compound & theory & remark & static dielectric constant ε_0 \\
\hline
a-WO3–In2O3–Ga2O3 (59.2 mol% WO3, 23.2 mol% In2O3, 17.6 mol% Ga2O3) & ML-r²SCAN & a learned potential made the glass & 11.5 \\
amorphous Si64P30B6 oxynitride with 12% N & ML-r²SCAN & a learned potential made the glass & 4.37 \\
amorphous Zn58In21Ga21 oxide & ML-r²SCAN & a learned potential made the glass & 13.2 \\
amorphous In37Ge4Se50S9 & ML-r²SCAN & a learned potential made the glass & 17.4 \\
a-Ta2O5-Al2O3 (molar ratio 78:22) & ML-r²SCAN & a learned potential made the glass & 15.1 \\
a-Ta2O5–HfO2–BaO (37.9 mol% Ta2O5, 44.1 mol% HfO2, 17.9 mol% BaO) & ML-r²SCAN & a learned potential made the glass & 17.4 \\
a-Nb2O5–TiO2 (57.5 mol% Nb2O5, 42.5 mol% TiO2) & ML-r²SCAN & a learned potential made the glass & 26.3 \\
a-Zr0.49Y0.26Al0.17B0.08O1.29N0.3 & ML-r²SCAN & a learned potential made the glass & 20.1 \\
a-Ge0.76Hf0.24O1.22N0.52 & ML-r²SCAN & a learned potential made the glass & 11.6 \\
a-B0.36Si0.34Al0.22Mg0.08O0.99N0.43 & ML-r²SCAN & a learned potential made the glass & 6.03 \\
a-Te39Sb32S29 & ML-r²SCAN & a learned potential made the glass & 35.7 \\
amorphous B45Mg37Ti18 oxide & ML-r²SCAN & a learned potential made the glass & 9.1 \\
a-Si0.72Y0.28O0.35N & ML-r²SCAN & a learned potential made the glass & 12.0 \\
amorphous La47Si29Al24 oxide & ML-r²SCAN & a learned potential made the glass & 14.6 \\
amorphous Ge62Al38 oxide & ML-r²SCAN & a learned potential made the glass & 7.39 \\
a-La0.7Al0.3O0.86N0.42 & ML-r²SCAN & a learned potential made the glass & 24.2 \\
a-HfO2-TeO2 (molar ratio 93:7) & ML-r²SCAN & a learned potential made the glass & 19.1 \\
a-B2O3–TiO2–MgO–La2O3 (47.3 mol% B2O3, 35.1 mol% TiO2, 12.2 mol% MgO, 5.3 mol% La2O3) & ML-r²SCAN & a learned potential made the glass & 9.5 \\
amorphous Al64Fe20Si11Hf5 oxide & ML-r²SCAN & a learned potential made the glass & 9.5 \\
amorphous Si46Sr39La15 oxynitride with 38% N & ML-r²SCAN & a learned potential made the glass & 13.4 \\
a-HfO2–Nb2O5–Y2O3–SiO2 (61.5 mol% HfO2, 14.7 mol% Nb2O5, 13.5 mol% Y2O3, 10.3 mol% SiO2) & ML-r²SCAN & a learned potential made the glass & 18.6 \\
a-Si0.63La0.37O0.78N0.69 & ML-r²SCAN & a learned potential made the glass & 14.9 \\
amorphous Sb90Ge10 oxide & ML-r²SCAN & a learned potential made the glass & 14.7 \\
amorphous Ge77Si23 oxide & ML-r²SCAN & a learned potential made the glass & 5.12 \\
a-SiO2–BaO–Al2O3 (49.2 mol% SiO2, 39.1 mol% BaO, 11.7 mol% Al2O3) & ML-r²SCAN & a learned potential made the glass & 9.2 \\
a-Se48Ge46Si6 & ML-r²SCAN & a learned potential made the glass & 18.7 \\
a-As40Ge33Te27 & ML-r²SCAN & a learned potential made the glass & 22.8 \\
a-Ga32W30B25H13 (2.636 g/cc) & ML-r²SCAN & a learned potential made the glass & 17.5 \\
a-Al0.54Zn0.25B0.21O1.14N0.16 & ML-r²SCAN & a learned potential made the glass & 8.6 \\
a-SnO2–In2O3–SiO2–HfO2 (78.1 mol% SnO2, 7 mol% In2O3, 8.6 mol% SiO2, 6.4 mol% HfO2) & ML-r²SCAN & a learned potential made the glass & 14.3 \\
amorphous Ge46Te34Hf20 oxide & ML-r²SCAN & a learned potential made the glass & 11.9 \\
a-Sb51S32As17 & ML-r²SCAN & a learned potential made the glass & 29.5 \\